Estimated by a model fitted to DFT

ML-estimated HSE06 predicts that the Fe_Hf-V_Hf complex in monoclinic HfO2 (P21/c) (remark: shallow levels aren't counted) has a location of ε(-1/-2) above the valence band edge of 2.12 eV.

estimated HSE06 predicts that interstitial Mn next to interstitial Ni in silicon has an energy released by the reaction Mn_i(0) + Ni_i(0) → Mn_i–Ni_i(0) of 0.34 eV.

surrogate HSE06 gives the Na-on-Si substitution and an empty O lattice site on neighbouring sites in α-quartz SiO2 (remark: shallow levels aren't counted) an energy of the -1/-2 transition above the valence band top of 5.07 eV.

surrogate r2SCAN predicts that Na substituting In and migrating via a In vacancy with charge -5 in zinc-blende InP has a migration energy of 1.72 eV.

ML-predicted HSE06 predicts that carbon substituting for oxygen next to tin replacing an aluminum atom in sapphire (Al2O3) has a binding energy (positive if they attract) (C_O(-1) + Sn_Al(+1) → C_O–Sn_Al(0)) of 1.76 eV.

ML-HSE06 gives the Cr interstitial adjacent to interstitial Co in anatase TiO2 (remark: shallow levels aren't counted) a +7/+6 thermodynamic level below the CBM of 2.52 eV.

estimated HSE06 predicts that a nearest-neighbor pair of N on the C site and Br on the Si site in 3C-SiC (remark: shallow levels aren't counted) has a thermodynamic charge transition level (+2/+1) from the valence band of 1.24 eV.

surrogate HSE06 predicts that B on Si's site next to a vacancy of Si in β-Si3N4 has a binding energy for B_Si(0) + v_Si(0) → B_Si–v_Si(0) of 1.29 eV.

ML-predicted HSE06 predicts that the Hf-on-Al substitution immediately neighbouring the P-on-Al substitution in zinc-blende AlAs (F-43m) (remark: shallow levels aren't counted) has a +3/+2 ionization level above the VBM of 0.69 eV.

surrogate HSE06 gives C on Sn's site next to interstitial Na in rutile SnO2 (remark: shallow levels aren't counted) a E(+2/+1) − E_VBM of 0.29 eV.

estimated HSE06 predicts that manganese substituting for gallium paired with tungsten at a gallium site in wurtzite GaN has a binding energy (positive if they attract) (Mn_Ga(-1) + W_Ga(+1) → Mn_Ga–W_Ga(0)) of 0.74 eV.

ML-estimated r2SCAN predicts that vacancy-mediated Zr diffusion in TaC (Fm-3m) (rock-salt, on C's site, paired with a vacancy of C) has a diffusion barrier of 4.04 eV.

ML-predicted HSE06 predicts that a complex of Nb replacing an In atom and Si substituting for O in bixbyite In2O3 has a binding energy in the neutral charge state of 1.77 eV.

surrogate HSE06 gives a vacant Ga site beside Ca substituting for Ga in β-Ga2O3 (remark: shallow levels aren't counted) a (-2/-3) level measured from the valence band maximum of 2.28 eV.

estimated HSE06 gives I on O's site next to interstitial F in hexagonal La2O3 (remark: shallow levels aren't counted) a E_C − ε(+4/+3) of 4.77 eV.

ML-predicted HSE06 gives La on the W site paired with an O_Se substitution in bulk 2H-WSe2 a complex binding energy, La_W(-1) + O_Se(0) → La_W–O_Se(-1) of 0.93 eV.

ML-estimated HSE06 gives B on Ge's site next to interstitial Na in germanium a neutral binding energy of 1.01 eV.

ML-predicted HSE06 predicts that interstitial Re [+1] in MgO (Fm-3m) (rock-salt) has a migration barrier of 1.26 eV.

ML-estimated HSE06 predicts that the In interstitial next to As occupying one O site in InGaZnO4 (P2/m) (an ordered alloy) (remark: shallow levels aren't counted) has a position of the +8/+6 level above the VBM of 0.22 eV.

ML-HSE06 gives Cu on Ga's site next to La on Ga's site in ZB GaAs (remark: shallow levels aren't counted) a transition level above valence band (-1/-2) of 0.55 eV.

ML-HSE06 predicts that a scandium atom occupying a boron site beside carbon on the arsenic site in cubic BAs has a pair binding energy at total charge 0 of 0.93 eV.

ML-predicted r2SCAN predicts that interstitial Cl diffusion in ZrO2 (P42/nmc) (tetragonal, charge +3) has a migration barrier of 1.49 eV.

ML-predicted r2SCAN gives vacancy-mediated Te diffusion in Mo (Im-3m) (bcc, on Mo's site, paired with a vacancy of Mo) a migration enthalpy of 1.78 eV.

surrogate r2SCAN gives interstitial bismuth diffusion in ZnTe (F-43m) (zinc-blende, charge +1) a long-range migration barrier of 0.86 eV.

ML-predicted HSE06 gives the Hf_Al-Sn_Al pair in w-AlN (remark: shallow levels aren't counted) a CBM-referenced depth of ε(+2/0) of 1.93 eV.

ML-estimated r²SCAN predicts that vanadium migration by the interstitial mechanism in ZnS (F-43m) (zinc-blende, charge 0) has a migration barrier of 1.04 eV.

estimated HSE06 predicts that Ca on Si's site next to Mo on Si's site in orthorhombic Si2N2O has a E_B (neutral) of 3.05 eV.

surrogate HSE06 predicts that a nearest-neighbor pair of Zn on the Cd site and F replacing a Te atom in zinc-blende CdTe (F-43m) has a binding energy (attraction positive) for F_Te(-1) + Zn_Cd(0) → F_Te–Zn_Cd(-1) of 0.06 eV.

ML-estimated HSE06 gives the Be_Mo-Se_S complex in molybdenite (MoS2) (P63/mmc) a binding energy (positive if they attract) (Fermi level at the valence band's top) of 0.29 eV.

ML-HSE06 gives Mg on Ga's site next to a vacancy of Ga in zinc-blende GaP a complex binding energy with E_F at the conduction band's bottom of -0.94 eV.

ML-HSE06 gives a complex of one As atom in place of a host O atom and a single In atom replacing Zr at nearest-neighbour separation in HfZrO4 (Pc) (an ordered alloy) (remark: shallow levels aren't counted) a charge transition level (+6/+4) below the conduction band minimum of 4.42 eV.

ML-HSE06 gives a nearest-neighbor pair of a Be interstitial and a V_W vacancy in bulk 2H-WS2 a charge-conserving binding energy for v_W(-1) + Be_i(+1) → v_W–Be_i(0) of 2.74 eV.